These calculated values have been blurred a little, so none is exact

We ran approximate HSE06 on interstitial oxygen paired with interstitial oxygen in monoclinic HfO2 (remark: O_i–O_i(0) is lower with its parts further apart) and found that its ε(0/-2) − E_V is 2.37 eV. We ran approximate HSE06 on Ti substituting for Si and an extra N atom between lattice sites side by side in 4H-SiC (remark: Ti_Si–N_i can rearrange into a lower defect) and found that its ε(+1/0) − E_V is 0.67 eV.